{"formula": "Li6SnGeSb6Te14", "sg": "R3", "xc": "ML-r2SCAN+rVV10", "predicted volume deformation potential of the minimum direct band gap [eV]": 2.62}
{"formula": "LiSmTe2", "sg": "R-3m", "xc": "ML-r2SCAN+rVV10", "remark": "4f levels left out", "predicted volume deformation potential of the minimum direct band gap [eV]": 2.29}
{"formula": "Ca2NCl", "sg": "C2", "xc": "ML-r2SCAN", "predicted volume deformation potential of the minimum direct band gap [eV]": -0.52}
{"formula": "Bi2Te3", "sg": "R-3m", "xc": "ML-r2SCAN+rVV10", "predicted volume deformation potential of the minimum direct band gap [eV]": 3.84}